film of cubic LaZn(100) on tetragonal ScVO4(101) | ML-r2SCAN+rVV10 (remark: this method failed a lab check) | work per unit area to separate the interface into two free surfaces: 2.23 J/m2
BaTi0.25Hf0.75O3/La0.5Y0.5Al0.25Sc0.75O3 interface (substrate: Sr0.5Pb0.5HfO3(001)) | an ML model of a dielectric-dependent hybrid+SOC (remark: this method failed a lab check) | valence band offset (BaHf0.75Ti0.25O3 relative to La0.5Y0.5Al0.25Sc0.75O3): -0.18 eV
Sr2RuO4 in Pbam, (111) surface | ML-r²SCAN | ionisation energy: 2.80 eV
BaY4Zn5 in P4/mmm | ML-r²SCAN | ΔHf: -0.32 eV/atom
Nb(110) on Pd2Si(0001) | ML-r2SCAN+rVV10 (remark: this method failed a lab check) | reversible work per unit area to separate the interface into two free surfaces: 3.68 J/m2
C6H2Ag2N2O4 in No. 78 | ML-r2SCAN+rVV10 | effective mass of a hole (m*h): 4.9 m_e
monolayer BiOBr on Pd(110) | ML-r2SCAN+rVV10 | unrelaxed separation energy per unit area: 0.84 J/m2
PdTiCl6 in No. 1 | ML-r2SCAN+rVV10 | effective mass of a hole (m*h): 5.3 m_e
NdAl6V2CrTe3O12 in No. 9 | ML-r2SCAN+U+rVV10 (remark: 4f levels left out) | estimated band gap: 0.75 eV
ErPt2/Ga2AsP(001) metal-semiconductor junction | ML-r2SCAN with HSE06 band edges (remark: this method failed a lab check; 4f levels left out) | φBn: 0.84 eV
CaB4O7 in Pmn21, N on O's site | ML-r2SCAN with HSE06 band edges (remark: further charges may be stable) | (0/-) level relative to the valence band maximum: 2.50 eV
MgCd2O3 in No. 9 | ML-r²SCAN | modulus of elasticity in shear: 24.9 GPa
KNa3Tc12Ge8 in Ibam | ML-r²SCAN | modulus of elasticity in shear: 31.6 GPa
Ga0.8125Al0.1875Sb/CdS0.1875Se0.3125Te0.5 interface (substrate: MgTe(001)) | ML-HSE06+SOC (remark: this method failed a lab check) | valence band offset (Al0.1875Ga0.8125Sb relative to CdS0.1875Se0.3125Te0.5): 0.99 eV
CaScCF in No. 58 | ML-r²SCAN | modulus of elasticity in shear: 54 GPa
Sn/6H-SiC(0001) metal-semiconductor junction | ML-r2SCAN with HSE06 band edges (remark: this method failed a lab check) | φBn: 0.96 eV